Estimates for ideal, clean interfaces

| compound | method | remark | ideal work of separation [J m-2] |
|---|---|---|---|
| P-4m2 InGaSb2(100) [zincblende (110)] on Fd-3m La2Hf2O7(110) | estimated r²SCAN+rVV10 | - | 0.49 |
| Ia-3 Gd2O3(110) on Pnma Ca2Si(011) | estimated r²SCAN+rVV10 | - | 1.45 |
| Co(0001)/MoN(10−10) | estimated r²SCAN+rVV10 | this method has passed no lab check, and failed one on pairs that react | 3.08 |
| I4/mcm Ta2Ni(110) on P63/mcm Y5Ge3(0001) | estimated r²SCAN+rVV10 | - | 3.62 |
| Fm-3m Co2MnGa(110) on Fd-3m C(110) | estimated r²SCAN+rVV10 | this method failed a lab check: work of separation | 4.41 |
| hexagonal Er(10-11)/orthorhombic SrSn(001) | estimated r²SCAN+rVV10 | - | 1.6 |
| C2/m Pt3Si(10-1) on Pnma Pd3B(001) | estimated r²SCAN+rVV10 | - | 3.62 |
| cubic Ti3InN(111)/rhombohedral CrCl3(0001) | estimated r²SCAN+rVV10 | this method failed a lab check: work of separation | 0.65 |
| hexagonal VB2(10-11)/hexagonal Os(0001) | estimated r²SCAN+rVV10 | - | 4.35 |
| rhombohedral CaCN2(11-20)/tetragonal AlInAs2(112) [zincblende (110)] | estimated r²SCAN+rVV10 | - | 0.98 |
| orthorhombic AuSn4(001)/hexagonal AlB2(10-11) | estimated r²SCAN+rVV10 | - | 1.1 |
| tetragonal CoSn2(110)/rhombohedral NaN3(11-20) | estimated r²SCAN+rVV10 | this method failed a lab check: work of separation | 0.38 |
| hexagonal Cr2AlC(0001)/rhombohedral NaTlO2(10-14) | estimated r²SCAN+rVV10 | this method failed a lab check: work of separation | 3.84 |
| Nb(110) on SiC(11−20) (4H structure) | estimated r²SCAN+rVV10 | this method failed its lab check | 4.05 |
| orthorhombic ZrSi(001)/cubic Al(111) | estimated r²SCAN+rVV10 | - | 2.44 |
| Fm-3m TiC(100) on Pnma GeSe(001) | estimated r²SCAN+rVV10 | this method failed a lab check: work of separation | 0.71 |